Surrogate-model predictions

At the estimated hybrid DFT (HSE06) level, an Ag–O defect pair (Ag_Hf–O_Hf) in ordered Hf₀.₅Zr₀.₅O₂ in Pc (modeled as an ordered alloy) shows an association energy (> 0 is attractive) for Ag_Hf′ + O_Hf× -> (Ag_Hf-O_Hf)′ of 1.16 eV.
At the ML-predicted hybrid DFT (HSE06) level, K on In's site next to interstitial Be in bixbyite In2O3 in Ia-3 shows an association energy (> 0 is attractive) for K_In′′ + Beᵢ•• -> (K_In-Beᵢ)× of 2.14 eV.
At the ML-estimated hybrid DFT (HSE06) level, an In–Mg defect pair (In_Zr–Mg_Zr) in monoclinic ZrO₂ in P2₁/c shows an association energy (> 0 is attractive) for In_Zr′ + Mg_Zr• -> (In_Zr-Mg_Zr)× of 0.82 eV.
At the ML-hybrid DFT (HSE06) level, a Sc–Si defect pair (Sc_Hf–Si_Hf) in monoclinic HfO₂ shows an association energy (> 0 is attractive) for Sc_Hf× + Si_Hf• -> (Sc_Hf-Si_Hf)• of 0.48 eV.